Estimates for ideal, clean interfaces

At the ML-estimated r²SCAN+rVV10 level, Pt (100) with a Nb3Ge (100) overlayer shows a separation work of 5.91 J/m2.
According to ML-estimated r²SCAN+rVV10, Fm-3m TaN(100) on P4/mmm CuAu(101) has a separation work of 2.2 J/m2.
At the ML-estimated r²SCAN+rVV10 level, Ni3Sn4 (001) with a FeAl3Si2 (001) overlayer shows a separation work of 2.37 J/m2.
According to ML-estimated r²SCAN+rVV10, P63mc CuI(10-10) on Fm-3m PbS(111) has a separation work of 0.34 J/m2.
According to ML-estimated r²SCAN+rVV10, VN (100) with a Tm (10-11) overlayer has a separation work of 2.91 J/m2.
At the ML-estimated r²SCAN+rVV10 level, Nb6C5 (11-1) with a ThIr5 (0001) overlayer shows a separation work of 4.71 J/m2.
According to ML-estimated r²SCAN+rVV10, Na (110) on a C-ended antiperovskite-type Ti3AlC (111) substrate (remark: this method has passed no lab check, and failed one on pairs that react) has an ideal work of separation (W_sep) of 1.48 J/m2.
At the ML-estimated r²SCAN+rVV10 level, Fe (110) on a Mo-ended CuAl2-type Mo2B (001) substrate (remark: this method has passed no lab check, and failed one on pairs that react) shows an ideal work of separation (W_sep) of 5.01 J/m2.
At the ML-estimated r²SCAN+rVV10 level, BaSe3 (100) with a Ba2ZnSb2 (010) overlayer shows a separation work of 0.73 J/m2.
At the ML-estimated r²SCAN+rVV10 level, Sr2NBr (0001) with a rhombohedral InSe (0001) overlayer shows a separation work of 0.16 J/m2.
At the ML-estimated r²SCAN+rVV10 level, rhombohedral Al2O3 (01-12) with a TbMg (111) overlayer (remark: this method failed a lab check: work of separation) shows a separation work of 1.84 J/m2.
At the ML-estimated r²SCAN+rVV10 level, ScTe (10-13) with a RuAl (111) overlayer shows a separation work of 3.79 J/m2.
According to ML-estimated r²SCAN+rVV10, Fm-3m Ir(100) on P63/mmc Tm(10-10) has a separation work of 5.42 J/m2.
According to ML-estimated r²SCAN+rVV10, C2/m CoGe(100) on P3121 GaPO4(10-10) (remark: this method failed a lab check: work of separation) has a separation work of 0.95 J/m2.
At the ML-estimated r²SCAN+rVV10 level, Ta2N (10-10) with a ZrTe (10-11) overlayer shows a separation work of 3.39 J/m2.
At the ML-estimated r²SCAN+rVV10 level, Hf2N2S (01-11) with a Ba2ZrS4 (001) overlayer shows a separation work of 0.64 J/m2.
According to ML-estimated r²SCAN+rVV10, Y3TaO7 (010) with a Ni (100) overlayer (remark: this method failed a lab check: work of separation) has a separation work of 1.25 J/m2.
According to ML-estimated r²SCAN+rVV10, Zr3Te (110) with an Ir3Si (001) overlayer has a separation work of 5.64 J/m2.
According to ML-estimated r²SCAN+rVV10, MgBe2N2 (0001) with a LaNi2 (111) overlayer (remark: this method failed a lab check: work of separation) has a separation work of 1.37 J/m2.
At the ML-estimated r²SCAN+rVV10 level, Cu6Sn5 (001) with a ZrGe2 (010) overlayer shows a separation work of 2.24 J/m2.
According to ML-estimated r²SCAN+rVV10, CuS (0001) with a Ru5Si3 (010) overlayer has a separation work of 2.13 J/m2.
At the ML-estimated r²SCAN+rVV10 level, AuI (001) with a PtGeSe (010) overlayer shows a separation work of 0.33 J/m2.
According to ML-estimated r²SCAN+rVV10, ZnPdF6 (01-12) with a ZnIn2Se4 (100) overlayer has a separation work of 0.52 J/m2.
At the ML-estimated r²SCAN+rVV10 level, YB4 (100) with a HfTe2 (0001) overlayer shows a separation work of 1.09 J/m2.